Estimates for ideal, clean interfaces

Formula & Functional & Work of separation (WoS) [J/m^2] \\
\hline
CuInO$_{2}$(11$\bar{2}$0)/Li$_{2}$PdO$_{2}$(001) & ML-predicted r²SCAN+rVV10 & 0.99 \\